{"formula": "Li₂CaI₄", "sg": "C2/m", "case": "substitutional cerium on the lithium site (CeLi)", "xc": "ML-HSE", "remark": "further charges may be stable", "(0/−) thermodynamic transition level above the valence band edge [eV]": 4.74}
{"formula": "scheelite-type CaSeO₄", "case": "substitutional lithium on the calcium site (LiCa)", "xc": "ML-r2SCAN with HSE06 band edges", "remark": "further charges may be stable", "(0/−) thermodynamic transition level above the valence band edge [eV]": 1.45}